Surrogate-model predictions

crystal & case & method & result \\
\hline
cubic In$_2$O$_3$ & complex formed by a vanadium interstitial and a substitutional Fe impurity at the In site & estimated HSE & binding energy (positive if they attract) (Fermi level at the host's own trapped hole's level) -0.05 eV \\
cubic GaSb & complex formed by a vanadium interstitial and Ga on the Sb site & ML-predicted HSE & binding energy (positive if they attract) (Ga_Sb(-2) + vanadium_i(+1) → Ga_Sb–vanadium_i(-1)) 0.94 eV \\